Machine-learning estimates, not calculations

Q: What does estimated r2SCAN+rVV10 give for a film of cubic BaNbO₃(100) on orthorhombic CaAg(001)?
A: The ideal work of separation (W_sep) is 1.58 J/m^2.

Task: estimate the estimated r2SCAN+rVV10 result for a film of TaN(101̄1) (P6̄2m) on cubic LaZn(100).
Answer: ideal work of separation (W_sep) 2.65 J/m^2

Task: estimate the estimated r2SCAN+rVV10 result for P21/c LaTaO4(100) on R-3m NaScO2(0001).
Answer: ideal work of separation (W_sep) 1.28 J/m^2

Task: estimate the estimated r2SCAN+rVV10 result for Pnma PtSi(101) on Pm-3m VTc(110).
Answer: ideal work of separation (W_sep) 3.87 J/m^2

Task: estimate the estimated r2SCAN+rVV10 result for a film of cubic GaSb(110) on cuprite Cu₂O(110).
Answer: ideal work of separation (W_sep) 1.26 J/m^2

Q: What does estimated r2SCAN+rVV10 give for a film of cementite-type Cr₃C(011) on tetragonal Hf₅Te₄(100)?
A: The ideal work of separation (W_sep) is 2.11 J/m^2.

Task: estimate the estimated r2SCAN+rVV10 result for Pnnm OsP2(101) on Fm-3m LaN(100).
Answer: ideal work of separation (W_sep) 1.73 J/m^2

Task: estimate the estimated r2SCAN+rVV10 result for I-42d CuInSe2(101) on I-42d AgAlSe2(101).
Answer: ideal work of separation (W_sep) 0.76 J/m^2

Task: estimate the estimated r2SCAN+rVV10 result for AgMg(110) on Al-terminated AlB₂(0001) (aluminium diboride type) (remark: this method has passed no lab check, and failed one on pairs that react).
Answer: separation work 1.94 J/m^2

Q: What does estimated r2SCAN+rVV10 give for a film of hexagonal TaSi₂(101̄0) on AlB2-type ThNi₂(101̄0)?
A: The ideal work of separation (W_sep) is 4.94 J/m^2.

Q: What does estimated r2SCAN+rVV10 give for a film of tetragonal Mn₂Au(103) on NaCl-type TmN(100) (remark: this method failed a lab check: work of separation)?
A: The ideal work of separation (W_sep) is 2 J/m^2.

Task: estimate the estimated r2SCAN+rVV10 result for a film of CsCl-type VTc(111) on cubic GaN(110) (remark: this method failed a lab check: work of separation).
Answer: ideal work of separation (W_sep) 3.12 J/m^2

Q: What does estimated r2SCAN+rVV10 give for Pnnm Zr2Se(010) on P-3m1 Sb2Te(0001)?
A: The ideal work of separation (W_sep) is 1.83 J/m^2.

Q: What does estimated r2SCAN+rVV10 give for a film of tetragonal FePt(001) on orthorhombic HfGeTe₄(010) (remark: this method failed a lab check: work of separation)?
A: The ideal work of separation (W_sep) is 2.2 J/m^2.

Q: What does estimated r2SCAN+rVV10 give for Pnma IrSi(101) on Fm-3m ZrN(100)?
A: The ideal work of separation (W_sep) is 2.54 J/m^2.

Q: What does estimated r2SCAN+rVV10 give for P63/mmc PdTe(10-11) on Fm-3m Al(110)?
A: The ideal work of separation (W_sep) is 2.28 J/m^2.